# ML estimates for real and hypothetical materials (not calculations)

Calculations on an O self-interstitial in Y4Ba3O9 (R-3m, #166) (at the defect's most favorable μ limit) with ML-r²SCAN with HSE06 band edges (remark: further charges may be stable) yield a formation energy with the Fermi level at midgap of 0.21 eV.
Calculations on the (01-15) Ir9Nb2Mg surface (R-3m, #166) with ML-r2SCAN yield a work function Φ of 4.83 eV.
With ML-r²SCAN+rVV10, we obtain for LiN3O4·2H2O (C2/c, #15) a conduction-band effective mass of 11.1 m_0.
Calculations on the (10-14) Nb2CaO6 surface (P63/mcm, #193) with ML-r2SCAN yield an IP of 7.40 eV.
With ML-HSE06, we obtain for amorphous S45Sb21As6Se28 (remark: a learned potential made the glass) an estimated bandgap energy with band tails omitted of 1.94 eV.
With ML-r2SCAN, we obtain for a-Al13.9Zr12.5Hf5.7Te3.6O64.3 (remark: a learned potential made the glass) a low-frequency dielectric constant of 16.3.
With ML-r2SCAN, we obtain for amorphous Sr69Si24Ta7 oxynitride with 34% N (remark: a learned potential made the glass) a form. energy of -2.36 eV/atom.
Calculations on amorphous Sn0.9Hf0.1O1.22P0.52 on monolayer WS2 with ML-r²SCAN with hybrid band edges (remark: a learned potential made the glass; this method failed a lab check) yield an electron injection barrier of 0.83 eV.
With ML-DD-r²SCANH with r²SCAN's spin-orbit coupling, we obtain for YLi5O4 (P2/m, #10) an estimated bandgap of 7.81 eV.
Calculations on InTi2Ge4N9 (C2/c, #15) with ML-r2SCAN yield a conduction-band effective mass of 1.23 m_0.
With ML-r2SCAN, we obtain for AlScBa (P4/nmm, #129) an estimated bandgap of 0.00 eV.
With ML-r²SCAN and HSE06, we obtain for AlFeCu2O5 (P-1, #2) a static k value of 12.2.